Estimates from a network trained on simulations (not first-principles results):

Ca15Ni2Ir3O30 in Pca21; ML-r2SCAN; band gap pressure coefficient -5 meV/GPa
K4Y8CuAg7S18 in C2/m; ML-r2SCAN; band gap pressure coefficient -37 meV/GPa
Cs2Rb2MgSb2Cl12 in P213; ML-r2SCAN+rVV10; band gap pressure coefficient -60 meV/GPa
C8H7IFPO in Cc; ML-r2SCAN+rVV10; band gap pressure coefficient -88 meV/GPa
CaTl2F8 in I-4; ML-r2SCAN; band gap pressure coefficient 23 meV/GPa
PbCaNiO3 in Cmcm; ML-r2SCAN+rVV10; band gap pressure coefficient -31 meV/GPa
NiGeTaO6 in P42nm; ML-r2SCAN+U; band gap pressure coefficient 20 meV/GPa
BaCa2Sc2O6 in I4/mmm; ML-r2SCAN; band gap pressure coefficient 6 meV/GPa
Sr2CrBiO6 in I4/m; ML-r2SCAN+U; band gap pressure coefficient 2 meV/GPa
BaAg2SiTe2Se2 in Fmm2; ML-r2SCAN+rVV10; band gap pressure coefficient -37 meV/GPa
CsLu3Cu2Te6 in C2/m; ML-r2SCAN+rVV10; band gap pressure coefficient -85 meV/GPa
CaMn3Sn4O12 in Im-3; ML-r2SCAN+U; band gap pressure coefficient 27 meV/GPa
LaSF in P-6m2; ML-r2SCAN; band gap pressure coefficient -3 meV/GPa
LiWSiF6 in P321; ML-r2SCAN+U; band gap pressure coefficient 54 meV/GPa
KNdTeSe in R3m; ML-r2SCAN+rVV10 (remark: 4f levels left out); band gap pressure coefficient -67 meV/GPa
C9H11AlO2S in P-1; ML-r2SCAN; band gap pressure coefficient -131 meV/GPa